Machine-learning estimates, not calculations

Formula	Space group	System	Theory	Remark	Result
AlAs (aluminium arsenide)	-	Cd on the Al site next to Sc on the Al site	surrogate HSE06	shallow levels aren't counted	transition level below conduction band (0/-1) 2.03 eV
ZnO (zinc monoxide)	-	C on the O site next to Cl on the O site	ML-predicted HSE06	shallow levels aren't counted	transition level below conduction band (+3/+1) 2.17 eV
monoclinic hafnium(IV) oxide	P2₁/c	In on the Hf site next to an O interstitial	ML-HSE06	shallow levels aren't counted	transition level below conduction band (-1/-3) 2.99 eV
4H-carborundum	-	In on the C site next to an O interstitial	ML-HSE06	shallow levels aren't counted	transition level below conduction band (+1/0) 1.77 eV